Properties predicted by machine learning for real and hypothetical materials.

Calculations on MoAg₆Cu (space group P4/mmm, #123) with ML-r2SCAN (remark: probably metallic, and in good metals electrons carry most of the heat) yield a glass limit of κ_lat of 0.67 W m⁻¹ K⁻¹.
With ML-r2SCAN, we obtain for Zn₃NO₄ (space group P2/c, #13) a glass limit of κ_lat of 1.2 W m⁻¹ K⁻¹.
Calculations on Sc₅YN₄ (space group C2/m, #12) with ML-r2SCAN (remark: probably metallic, and in good metals electrons carry most of the heat) yield a glass limit of κ_lat of 1.7 W m⁻¹ K⁻¹.
Calculations on HfMgNi₁₉MoPt₂ (space group Pmmm, #47) with ML-r2SCAN (remark: probably metallic, and in good metals electrons carry most of the heat) yield a glass limit of κ_lat of 1.2 W m⁻¹ K⁻¹.
Calculations on Mg₆Si₄C₄O₇ (space group P3̄m1, #164) with ML-r2SCAN yield a glass limit of κ_lat of 2.8 W m⁻¹ K⁻¹.
With ML-r2SCAN+U, we obtain for Cr₂SnV₃(PO₄)₆ (space group P1, #1) a glass limit of κ_lat of 1.6 W m⁻¹ K⁻¹.
With ML-r2SCAN+rVV10, we obtain for Ba₂MgIn₂Sb₄ (space group C2/m, #12) (remark: probably metallic, and in good metals electrons carry most of the heat) a glass limit of κ_lat of 0.37 W m⁻¹ K⁻¹.
Calculations on Y₆Co₆TeAs₂P₆ (space group I4/mmm, #139) with ML-r2SCAN (remark: probably metallic, and in good metals electrons carry most of the heat) yield a glass limit of κ_lat of 1.1 W m⁻¹ K⁻¹.
With ML-r2SCAN, we obtain for DyYSc₁₀Cu₄Ag₂ (space group P3, #143) (remark: probably metallic, and in good metals electrons carry most of the heat) a glass limit of κ_lat of 0.70 W m⁻¹ K⁻¹.
With ML-r2SCAN, we obtain for HgGeN₂ (space group Pna2₁, #33) a glass limit of κ_lat of 1.0 W m⁻¹ K⁻¹.
Calculations on Ag₂CdGeTe₂Se₂ (space group C2, #5) with ML-r2SCAN+rVV10 yield a glass limit of κ_lat of 0.37 W m⁻¹ K⁻¹.
Calculations on Mg₄Pd₂Zn₅ (space group P2/m, #10) with ML-r2SCAN (remark: probably metallic, and in good metals electrons carry most of the heat) yield a glass limit of κ_lat of 0.78 W m⁻¹ K⁻¹.